{"compound": "Sr4PtIn", "space_group": "R-3m", "method": "ML-r2SCAN", "reflectance at a wavelength of 550 nm [%]": 55.0}
{"compound": "Mn2InO6", "space_group": "Pbcn", "method": "ML-r²SCAN+U+rVV10", "T_Debye [K]": 564}
{"compound": "Sc6AsSe5", "space_group": "C2/m", "method": "ML-r²SCAN+rVV10", "mean atomic volume [Å³/atom]": 20.4}
{"compound": "SrAuZn3", "space_group": "I4mm", "method": "ML-r2SCAN", "stiffness coefficient c44 [GPa]": 23.0}
{"compound": "LaPtAl4", "space_group": "Pmma", "method": "ML-r2SCAN", "stiffness coefficient c66 [GPa]": 73.0}
{"compound": "MoFe6Co", "space_group": "I4/mmm", "method": "ML-r2SCAN", "saturation magnetisation μ_0M_s [T]": 1.970}
{"compound": "Bi(0001) deposited on baddeleyite-structured ZrO2(111)", "method": "ML-r²SCAN+rVV10", "remark": "this method failed a lab check", "W_ad (capped at 2γ_metal) [J/m2]": 0.351}
{"compound": "MgBiRhO4", "space_group": "R3", "method": "ML-r²SCAN shifted to the HSE06 gap", "lowest photon energy with direct absorption coefficient α_dir ≥ 10 μm⁻¹ [eV]": 3.15}
{"compound": "Ti6Al2VZn7Ge", "space_group": "P-6m2", "method": "ML-r2SCAN", "Fermi velocity v_F (rms) [×10⁵ m/s]": 2.23}
{"compound": "RbNaAgP", "space_group": "P21/m", "method": "ML-r²SCAN+rVV10", "c_V(298 K) [J g⁻¹ K⁻¹]": 0.385}
{"compound": "BaScV2O8", "space_group": "P-3m1", "method": "ML-r2SCAN", "magnitude of the spin polarisation P at the Fermi energy [%]": 92.4}
{"compound": "BaSrTe2", "space_group": "P4/nmm", "method": "ML-r²SCAN+rVV10", "largest phonon frequency in the Brillouin zone [cm-1]": 157}
{"compound": "Co2NiTe4", "space_group": "Fd-3m", "method": "ML-r2SCAN", "Fermi velocity v_F (rms) [×10⁵ m/s]": 4.03}
{"compound": "K2VTe3", "space_group": "P-1", "method": "ML-r²SCAN+rVV10 shifted to the HSE06 gap", "n(589 nm)": 2.83}
{"compound": "PtS", "space_group": "P42/m", "method": "ML-r²SCAN+rVV10", "vibrational zero-point energy [meV per atom]": 45.8}
{"compound": "Ac2BeMnO6", "space_group": "C2/m", "method": "ML-r²SCAN+U", "magnetic transition temperature from mean-field theory (MFT) [K]": 31}
{"compound": "Y2VO4(AsO4)", "space_group": "I-4m2", "method": "ML-r2SCAN", "predicted band-gap deformation potential dE_g/d ln V [eV]": -1.88}
{"compound": "Ga2La2TiO8", "space_group": "C2/m", "system": "at 300 K", "method": "ML-r2SCAN", "C_v-weighted anharmonic phonon linewidth as % of frequency": 3.51}
{"compound": "AuInAlBi", "space_group": "F-43m", "method": "ML-r2SCAN", "interband ε_2 at 2 eV": 28.9}
{"compound": "Sr8Be2Ga", "space_group": "C2/m", "method": "ML-r2SCAN", "shear-wave speed c_s [km/s]": 1.74}
{"compound": "Er6ZrAl2Os3Ru3", "space_group": "I4/m", "method": "ML-r2SCAN", "(ρλ)_max (worst transport axis) [×10⁻¹⁶ Ω m²]": 33.0}
{"compound": "CuAl4B2O10", "space_group": "P21/c", "method": "ML-r²SCAN+U shifted to the HSE06 gap", "lowest photon energy with direct absorption coefficient α_dir ≥ 1 μm⁻¹ [eV]": 4.09}
{"compound": "SrInO2", "space_group": "P63/mmc", "method": "ML-r2SCAN", "Debye temperature from the mean phonon frequency [K]": 463}
{"compound": "Ag3Mn2H14", "space_group": "P-1", "method": "ML-HSE06", "optical reflectivity at photon energies below E_g": 0.177}